Estimates from a network trained on simulations for materials that may not exist

Formula, Space group, Theory, Energy of formation [eV/atom]
Hf3PIn2, P63/mmc, ML-r2SCAN meta-GGA, -0.6
Be5Sn3Si2P10, "I-4, #82", ML-r2SCAN+rVV10, -0.3
TcAg2Zn, "R-3m, #166", ML-r2SCAN meta-GGA, 0.1
AlIn4Ga12Si15, "I-43m, #217", ML-r2SCAN meta-GGA, 0.1